Machine-learning estimates, not calculations

Crystal  Method  Remark  Ideal work of separation (W_sep) [J m-2]
I4/mmm Mn2Au(110) on I4/mcm Mo5Si3(101)  surrogate r2SCAN+rVV10  -  3.24
I-42m Cu2CdSiTe4(103)/Pnma Rb2ZnCl4(001) interface  surrogate r2SCAN+rVV10  -  0.29
P2_1/m NbSe3(001)/Pnma Co2Si(001) interface  surrogate r2SCAN+rVV10  -  1.9
P2_13 RhSi(111)/Fm-3m Au(111) interface  surrogate r2SCAN+rVV10  -  2.59
R-3m Pt3Te4(0001)/P6/mmm ThIr5(0001) interface  surrogate r2SCAN+rVV10  -  2.31
P-3m1 Pd3P2S8(0001)/Fd-3m C(111) interface  surrogate r2SCAN+rVV10  -  0.93
Fm-3m Co(100)/C2/m TiO(20-1) interface  surrogate r2SCAN+rVV10  -  3.43
R32 Ni3Se2(10-11) on I-42d AgGaSe2(101)  surrogate r2SCAN+rVV10  this method failed a lab check: work of separation  0.6